Neural-network predictions for real and hypothetical materials (not first-principles results).

ML-r2SCAN+U gives RbZnMnCl₅ (space group C2/c) a ΔEf of -1.71 eV atom⁻¹.
ML-DFT-r2SCAN gives palladium containing dissolved osmium at 700 kelvin a Gibbs free energy of grain boundary segregation of -0.19 eV.